Estimated by a model fitted to DFT

cubic CdTe, Ba–P complex (BaCd–PTe) | ML-hybrid DFT (HSE06) (remark: shallow levels aren't counted) | ε(+1/−1) − Ev 0.23 eV
4H-SiC (P63mc), Au on C's site next to Sc on Si's site | ML-predicted hybrid DFT (HSE06) (remark: shallow levels aren't counted) | ε(+3/+2) − Ev 0 eV
diamond cubic Si (#227), C–Mn complex (C_i–Mn_i) | surrogate hybrid DFT (HSE06) (remark: shallow levels aren't counted) | ε(0/−1) − Ev 1.04 eV
cubic Sc2O3, Sn–vacancy complex (SnSc–VSc) | ML-predicted hybrid DFT (HSE06) (remark: shallow levels aren't counted) | ε(+1/−2) − Ev 1.6 eV
beta-Ga2O3 (#12), Cl–Mn complex (Cl_O–Mn_i) | surrogate hybrid DFT (HSE06) (remark: shallow levels aren't counted) | ε(+4/+3) − Ev 1.07 eV
theta-Al2O3 (C2/m), interstitial C next to interstitial N | ML-estimated hybrid DFT (HSE06) (remark: shallow levels aren't counted) | ε(+1/0) − Ev 3.31 eV
zincblende AlAs, B–Cl complex (BAl–ClAs) | ML-predicted hybrid DFT (HSE06) (remark: shallow levels aren't counted) | ε(+2/+1) − Ev 1.23 eV
Cu2O (#224), Ba–Br complex (BaCu–BrO) | surrogate hybrid DFT (HSE06) (remark: shallow levels aren't counted) | ε(+2/0) − Ev 0.69 eV
monoclinic HfO2 (P21/c), Li on Hf's site next to interstitial H | surrogate hybrid DFT (HSE06) (remark: shallow levels aren't counted) | ε(−2/−4) − Ev 5.01 eV
α-quartz SiO2, Cd–Cu complex (CdSi–CuSi) | surrogate hybrid DFT (HSE06) (remark: shallow levels aren't counted) | ε(−2/−3) − Ev 4.16 eV
2H-WSe2, S–W complex (S_Se–W_i) | ML-hybrid DFT (HSE06) (remark: shallow levels aren't counted) | ε(+2/+1) − Ev 0.75 eV
ordered Hf0.5Zr0.5O2 (#7), Ti–F complex (Ti_Zr–F_i), an ordered alloy | ML-hybrid DFT (HSE06) (remark: shallow levels aren't counted) | ε(+1/0) − Ev 0.74 eV
A-type La2O3, N–W complex (NO–WLa) | estimated hybrid DFT (HSE06) (remark: shallow levels aren't counted) | ε(0/−1) − Ev 4.47 eV
cubic Y2O3, Mn on Y's site next to interstitial Co | ML-hybrid DFT (HSE06) (remark: shallow levels aren't counted) | ε(+2/+1) − Ev 1.86 eV
zircon-type HfSiO4, Se–Ta complex (SeO–TaHf) | ML-estimated hybrid DFT (HSE06) (remark: shallow levels aren't counted) | ε(−2/−3) − Ev 6.52 eV
tetragonal SrTiO3 (I4/mcm), Hf on Ti's site next to Li on Sr's site | surrogate hybrid DFT (HSE06) (remark: shallow levels aren't counted) | ε(+1/−1) − Ev 0.43 eV
C (Fd-3m), Ag on C's site next to interstitial Li | surrogate hybrid DFT (HSE06) (remark: shallow levels aren't counted) | ε(0/−1) − Ev 2.29 eV
rocksalt MgO, B–Mn complex (BMg–MnMg) | surrogate hybrid DFT (HSE06) (remark: shallow levels aren't counted) | ε(+1/0) − Ev 4.89 eV
wurtzite AlN, Si–Ni complex (Si_Al–Ni_i) | surrogate hybrid DFT (HSE06) (remark: shallow levels aren't counted) | ε(+1/0) − Ev 4.75 eV
wurtzite GaN (P63mc), C on Ga's site next to Y on Ga's site | surrogate hybrid DFT (HSE06) (remark: shallow levels aren't counted) | ε(+2/+1) − Ev 0.35 eV
rutile GeO2 (P42/mnm), Ca on Ge's site next to a vacancy of O | ML-predicted hybrid DFT (HSE06) (remark: shallow levels aren't counted) | ε(+1/0) − Ev 0.63 eV
β-Si3N4 (#176), As–Hf complex (AsN–HfSi) | ML-hybrid DFT (HSE06) (remark: shallow levels aren't counted) | ε(0/−1) − Ev 4.29 eV
h-BN (P63/mmc), In on B's site next to Zn on B's site | ML-estimated hybrid DFT (HSE06) (remark: shallow levels aren't counted) | ε(+1/0) − Ev 0.7 eV
zinc-blende InP (F-43m), La on In's site next to a vacancy of In | estimated hybrid DFT (HSE06) (remark: shallow levels aren't counted) | ε(−2/−3) − Ev 1.03 eV